amorphous Ga83Ti17 oxynitride with 30% N by ML-r2SCAN meta-GGA (remark: a learned potential made the glass) -> predicted band gap (tail states included) 2.42 eV
a-Ta$_{0.39}$Al$_{0.29}$La$_{0.25}$Si$_{0.07}$O$_{1.925}$ by ML-HSE06 hybrid DFT (remark: a learned potential made the glass) -> predicted band gap (tail states included) 5.16 eV
a-Ge$_{22}$Sb$_{5}$Se$_{73}$ by ML-r2SCAN+D3 (remark: a learned potential made the glass) -> predicted E$_{g}$ excluding tail states 1.72 eV
a-As$_{14}$Si$_{36}$Te$_{50}$ by ML-r2SCAN+D3 (remark: a learned potential made the glass) -> predicted E$_{g}$ excluding tail states 1.33 eV